Machine-learning estimates for possibly hypothetical materials (not calculations).

CrLa2O6 (P-1), V_O | ML-HSE06 hybrid DFT (remark: further charges may be stable) | transition level above valence band (+1/0) 2.91 eV